Approximate values from a learned model (not calculations):

With ML-r2SCAN meta-GGA, we obtain for MgIn2SnO6 (R3) a rigidity modulus of 76 GPa.